Properties predicted by machine learning (not first-principles results):

a-Ge17Sb9Se74 by ML-r2SCAN+rVV10 (remark: a learned potential made the glass) -> formation energy -0.12 eV/atom
a-As8Sb7Te85 by ML-r2SCAN+rVV10 (remark: a learned potential made the glass) -> formation energy 0.11 eV/atom
amorphous 69.8PbO·18.3Ga2O3·11.8TeO2 by ML-r2SCAN+rVV10 (remark: a learned potential made the glass) -> formation energy -1.47 eV/atom
a-In3Ge11Te20Se66 by ML-r2SCAN+rVV10 (remark: a learned potential made the glass) -> formation energy -0.04 eV/atom
amorphous Co53B38Ti9 by ML-r2SCAN (remark: a learned potential made the glass) -> formation energy -0.16 eV/atom
a-Hf48Ge18Se34 by ML-r2SCAN+rVV10 (remark: a learned potential made the glass) -> formation energy -0.92 eV/atom
amorphous 42.5SiO2·31ZnO·14.9In2O3·11.5HfO2 by ML-r2SCAN+rVV10 (remark: a learned potential made the glass) -> formation energy -2.45 eV/atom
amorphous Ta53Ti25Hf22 oxide by ML-r2SCAN+rVV10 (remark: a learned potential made the glass) -> formation energy -3.23 eV/atom